A fitted model's guesses for materials that may not exist (not simulated directly).

Calculations on orthorhombic Y2PdSi4 (space group Amm2) with ML-r2SCAN yield an inverse volume compressibility of 104 GPa. Calculations on Sc2AlGe3 (space group P4mm) with ML-r2SCAN yield an inverse volume compressibility of 87 GPa.